# Output of a DFT surrogate for real and hypothetical materials (not simulated directly)

ML-DD-r2SCANH with spin-orbit coupling run on Ba2NaVHg2O7 (P3, no. 143) finished: estimated energy gap = 4.38 eV
ML-DFT-r2SCAN run on YCu2Rh2 (I4/mmm, no. 139), pair of Cu_Rh and Rh_Cu antisite defects, charge: 0 finished: formation energy of a pair of neighbouring anti-site defects = 0.04 eV